Estimates for ideal, clean interfaces

At the estimated r2SCAN+rVV10 level, LaMg2 (111) [Fd-3m] grown on W2C (101) [Pbcn] shows a work of separation of 3.32 J/m². According to estimated r2SCAN+rVV10, ThO2 (110) with a CuZn (110) overlayer (remark: this method failed a lab check: a work of adhesion's change between two substrates) has a work of separation of 1.02 J/m². According to estimated r2SCAN+rVV10, PbO (001) with a Pt (111) overlayer (remark: this method failed a lab check: a work of adhesion's change between two substrates) has a work of separation of 1.19 J/m². According to estimated r2SCAN+rVV10, Pmmn TaNi3(100) on I4/mcm Ni2B(101) has a work of separation of 4.51 J/m². At the estimated r2SCAN+rVV10 level, I4/mmm TiGa3(112) on P-6m2 MoP(0001) shows a work of separation of 4.32 J/m². At the estimated r2SCAN+rVV10 level, Fm-3m TaN(100) on Fm-3m YN(100) (remark: this method failed a lab check: work of separation) shows a work of separation of 1.29 J/m². At the estimated r2SCAN+rVV10 level, SrCl2 (111) [Fm-3m] grown on Th3N4 (0001) [R-3m] shows a work of separation of 0.45 J/m². According to estimated r2SCAN+rVV10, Al (111) [Fm-3m] grown on KTbS2 (10-14) [R-3m] (remark: this method failed a lab check: work of separation) has a work of separation of 0.7 J/m². At the estimated r2SCAN+rVV10 level, ScB12 (100) [Fm-3m] grown on K3AuO (100) [Pm-3m] (remark: this method failed a lab check: work of separation) shows a work of separation of 1.13 J/m². According to estimated r2SCAN+rVV10, Pnnm Ti2Se(010) on I41md NbAs(101) has a work of separation of 3.45 J/m². According to estimated r2SCAN+rVV10, WC (10-10) [P-6m2] grown on TlBiTe2 (10-14) [R-3m] (remark: this method failed a lab check: work of separation) has a work of separation of 1 J/m². At the estimated r2SCAN+rVV10 level, NiSb (10-10) [P63/mmc] grown on RbLaS2 (10-14) [R-3m] (remark: this method failed a lab check: work of separation) shows a work of separation of 0.43 J/m². According to estimated r2SCAN+rVV10, Pm-3m RbAu(100) on Pnma SrZrO3(101) has a work of separation of 0.78 J/m². At the estimated r2SCAN+rVV10 level, K2Se (110) [Fm-3m] grown on Xe (110) [Fm-3m] shows a work of separation of 0.13 J/m². At the estimated r2SCAN+rVV10 level, Zr2Ni (110) [I4/mcm] grown on ZnTiO3 (0001) [R-3] (remark: this method failed a lab check: work of separation) shows a work of separation of 3.9 J/m². According to estimated r2SCAN+rVV10, Ir (111) [Fm-3m] grown on RuGa2 (111) [Fddd] (remark: this method failed a lab check: work of separation) has a work of separation of 3.67 J/m².